Surrogate-model predictions

Q: What does estimated HSE give for the Sn-O pair (Sn_Si–O_Si) in diamond cubic Si [Fd3̄m] (remark: shallow levels aren't counted)?
A: The (+1/0) thermodynamic transition level above the valence band edge is 0.51 eV.

Q: What does surrogate HSE give for O on N's site next to interstitial Be in wurtzite GaN [P63mc]?
A: The binding energy Eb (O_N• + Beᵢ•• + 2 e⁻ → (O_N–Beᵢ)•, positive means attraction) is 0.04 eV.

Q: What does ML-predicted r²SCAN give for interstitial Al (Alᵢ) diffusion in ordered ferroelectric HfZrO₄ (-1 charge state)?
A: The migration barrier is 1.49 eV.

Q: What does ML-HSE give for Si on In's site next to interstitial vanadium (V, which isn't a vacancy) in zinc-blende InP [F-43m]?
A: The binding energy Eb (Si_In• + vanadiumᵢ× → (Si_In–vanadiumᵢ)•, positive means attraction) is 0.28 eV.

Q: What does ML-estimated HSE give for Al on Sc's site next to I on O's site in cubic Sc2O3 [Ia-3]?
A: The binding energy Eb (Al_Sc× + I_O••• → (Al_Sc–I_O)•••, positive means attraction) is 1.34 eV.

Q: What does estimated r²SCAN give for P migration by the interstitial mechanism in SiC [F-43m] (3C, charge +3)?
A: The migration barrier is 2.54 eV.

Task: estimate the estimated HSE result for Sr on Ga's site next to interstitial F in beta-Ga2O3 [C2/m].
Answer: binding energy Eb (neutral defects, positive means attraction) 1.19 eV

Task: estimate the surrogate HSE result for the vacancy-As pair (Vac_O–As_Hf) in m-HfO₂ (remark: shallow levels aren't counted).
Answer: (−2/−3) thermodynamic transition level above the valence band edge 4.79 eV

Q: What does surrogate HSE give for the Mg-Fe pair (Mg_Ga–Fe_Ga) in indium gallium zinc oxide (InGaZnO₄) [P2/m] (chemically ordered alloy) (remark: shallow levels aren't counted)?
A: The (0/−1) thermodynamic transition level below the conduction band edge is 2.15 eV.

Q: What does estimated HSE give for interstitial Ga (Gaᵢ) diffusion in monoclinic ZrO₂ (-1 charge state)?
A: The migration barrier is 2.11 eV.

Q: What does estimated HSE give for the F-Ag pair (Fᵢ–Ag_Ga) in zinc-blende GaAs [F4̄3m] (remark: shallow levels aren't counted)?
A: The (−1/−2) thermodynamic transition level above the valence band edge is 0.7 eV.

Task: estimate the ML-estimated HSE result for the Ni-Be pair (Niᵢ–Beᵢ) in h-BN [P6₃/mmc].
Answer: binding energy Eb (Beᵢ•• + Niᵢ× → (Beᵢ–Niᵢ)••, positive means attraction) 0.51 eV

Task: estimate the ML-estimated HSE result for migration of the As_P–Vac_P pair in zinc-blende GaP (+1 charge state).
Answer: migration barrier 2.82 eV

Task: estimate the ML-HSE result for the Ga-Cu pair (Ga_Ge–Cu_Ge) in quartz-type GeO₂.
Answer: binding energy Eb (Cu_Ge′ + Ga_Ge′ → (Cu_Ge–Ga_Ge)′′, positive means attraction) -0.16 eV

Q: What does ML-predicted r²SCAN give for As migration by the interstitial mechanism in CaF2 [Fm-3m] (fluorite-type, charge -1)?
A: The migration barrier is 0.72 eV.

Task: estimate the ML-predicted r²SCAN result for interstitial Cr (Crᵢ) diffusion in β-Si₃N₄ (+3 charge state).
Answer: migration barrier 0.51 eV

Q: What does ML-r²SCAN give for migration of the Ga_Ni–Vac_Ni pair in fluorite-type NiSi₂?
A: The migration barrier is 3.48 eV.

Task: estimate the surrogate HSE result for the Mg-Fe pair (Mg_Sr–Fe_Ti) in tetragonal SrTiO₃ [I4/mcm] (remark: shallow levels aren't counted).
Answer: (+2/+1) thermodynamic transition level above the valence band edge 0.42 eV

Task: estimate the ML-HSE result for Al on Ti's site next to Si on Ti's site in rutile TiO2 [P42/mnm] (remark: shallow levels aren't counted).
Answer: (+1/−1) thermodynamic transition level above the valence band edge 0.48 eV

Q: What does surrogate HSE give for the vacancy-Ba pair (Vac_Zn–Ba_Zn) in wurtzite ZnO?
A: The binding energy Eb (Ba_Zn× + Vac_Zn• → (Ba_Zn–Vac_Zn)•, positive means attraction) is 1.51 eV.

Q: What does estimated HSE give for the As-As pair (As_N–As_Al) in wurtzite AlN [P6₃mc]?
A: The binding energy Eb (Fermi energy at the valence band edge, positive means attraction) is -1.35 eV.

Task: estimate the surrogate r²SCAN result for migration of the Mo_Si–Vac_Si pair in orthorhombic NiSi.
Answer: migration barrier 1.78 eV

Task: estimate the ML-estimated HSE result for the Y-Sb pair (Y_Si–Sb_Si) in alpha-quartz SiO₂ (remark: shallow levels aren't counted).
Answer: (+2/+1) thermodynamic transition level below the conduction band edge 7.46 eV

Task: estimate the ML-predicted HSE result for a vacancy of O next to interstitial C in Cu2O [Pn-3m].
Answer: binding energy Eb (neutral defects, positive means attraction) 1.07 eV